# Predictions of a model fitted to DFT for materials that may not exist (not calculations)

[ML-r2SCAN+rVV10] amorphous 56SnO2-22ZnO-15GeO2-7SrO (mol%) (remark: a learned potential made the glass): elastic modulus = 106 GPa
[ML-r2SCAN meta-GGA] amorphous Ti44B34Ta22 (remark: a learned potential made the glass; the modulus is about 15% above a fully relaxed glass's): elastic modulus = 186 GPa
[ML-r2SCAN+rVV10] amorphous Ta74B19H7 (mass density 2.732 g cm⁻³) (remark: a learned potential made the glass): elastic modulus = 259 GPa
[ML-r2SCAN+rVV10] amorphous 39.9Al2O3-42HfO2-18.2TiO2 (mol%) (remark: a learned potential made the glass): elastic modulus = 152 GPa
[ML-r2SCAN+rVV10] amorphous 33.3In2O3-49.3SnO2-17.3GeO2 (mol%) (remark: a learned potential made the glass): elastic modulus = 111 GPa
[ML-r2SCAN meta-GGA] amorphous Co85B8Fe7 (remark: a learned potential made the glass; the modulus is about 15% above a fully relaxed glass's): elastic modulus = 159 GPa
[ML-r2SCAN+rVV10] amorphous 36.2Al2O3-46.2SiO2-14.6B2O3-3.1P2O5 (mol%) (remark: a learned potential made the glass): elastic modulus = 79 GPa
[ML-r2SCAN+rVV10] amorphous 82ZnO-10HfO2-8SnO2 (mol%) (remark: a learned potential made the glass): elastic modulus = 102 GPa